Approximate values: calculated results with some random noise added.

Going by approximate HSE, the binding energy of the complex (energy released on pairing) for neutral defects for C on O's site next to C on O's site in bixbyite In2O3 (Ia-3) (remark: a level of C_O–C_O may be missing) should be about 4.89 eV.
Approximate HSE puts the metastable E_CBM - E(0/−) for N on O's site next to interstitial F in monoclinic HfO2 (P21/c) (remark: N_O–F_i(0) can rearrange into a lower defect; N_O–F_i can rearrange into a lower defect) at about 2.9 eV.
If you need the ΔΦBn for the Al_Ge substitutional defect with 1 Ti, 1 Ge and 3 Si nearest neighbors at site 4 in plane 3 of Si0.5Ge0.5/a-Ti0.33(Si,Ge)0.67 interface sample 4, approximate HSE06 with spin–orbit coupling gives about 0.5 eV.
Here the φBn for the Sc (0001)–monolayer PtSe2 interface (remark: the sheet didn't stay whole; this method failed a lab check: a barrier's change between two contacts, against spectra) is given by approximate r2SCAN+rVV10 with HSE06 band edges as about 1.56 eV.
Using approximate HSE, we find that the maximum saddle-point energy of jumps in which the solute moves for V_B-mediated Si_B diffusion in zinc-blende boron monoarsenide (F-43m, q=-2) is 2.15 eV.
Note on an O monovacancy (V_O) in monoclinic zirconium(IV) oxide: E(0/−) - E_VBM with approximate PBE0 is about 5.3 eV.
The approximate r²SCAN result for the lowest calculated energy vs. the NN pair (charge 0, separation 4.37 Å) of a Sc dopant on a Ti site paired with a F dopant on an O site (Sc_Ti–F_O) in tetragonal strontium titanium trioxide (remark: sensitive to the host's soft mode; the perfect host can distort, which the reference lacks) is 0.01 eV.
When vacancy-mediated vanadium diffusion on the Cu sublattice in fcc copper (Fm-3m) is treated with approximate r²SCAN, the vacancy formation energy E_f is about 1.29 eV.
For a Cu monovacancy paired with a Cl dopant on an O site (V_Cu–Cl_O) in cubic red copper oxide (Cu2O) (Pn-3m) (remark: the host may rearrange around v_Cu(0)), the binding energy of the complex (energy released on pairing) for neutral defects at the approximate HSE level of theory is about 3.1 eV.
For H in an interstitial position paired with a Hf monovacancy (H_i–V_Hf) in ferroelectric orthorhombic hafnium(IV) oxide (remark: v_Hf–H_i(-5) may not be converged), we find the approximate HSE metastable E_CBM - E(4−/5−) to be 1.55 eV.
With exchange and correlation described by approximate r²SCAN, the E(2−/3−) - E_VBM for a vacancy of O next to a vacancy of Si in ZrSiO4 (I41/amd) (remark: v_O–v_Si can rearrange into a lower defect) is 4.53 eV.
The E(2+/0) - E_VBM that approximate HSE assigns to an As substitutional paired with an As substitutional (As_C–As_C) in diamond (carbon) (remark: As_C–As_C(0) has rearranged away from the named sites; the host may rearrange around As_C–As_C(0); As_C–As_C(0) may not be converged) is 3.44 eV.
Note on interstitial Cl at the Si0.5Ge0.5/Si(001) interface (at a coverage of 0.84 × 10¹⁴ atoms cm⁻²) (remark: the alloy is an ordered stand-in): E(impurity at interface) − E(impurity in bulk Si) with approximate r²SCAN is about 0.0 eV.
Applied to a Sr dopant on a Hf site paired with a C dopant on an O site (Sr_Hf–C_O) in monoclinic hafnium(IV) oxide, approximate r²SCAN gives the lowest calculated energy vs. the NN pair (charge -4, separation 4.36 Å) as about -0.80 eV.
Within approximate r²SCAN, the change in the band offsets of Si0.75Ge0.25 relative to Si for interstitial O at the Si0.75Ge0.25/Si(001) interface (at a coverage of 0.84 × 10¹⁴ atoms cm⁻²) (remark: the alloy is an ordered stand-in; a nearly equal site gives another shift) comes to about 0.01 eV.
